Rough figures, taken from calculations and perturbed at random

When Ta replacing Hf complexed with Zr replacing Hf in monoclinic hafnium oxide [P21/c, #14] is calculated with approximate HSE06, the binding energy (n-type limit, EF = Ec, energy cost of separating the pair) is -0.32 eV.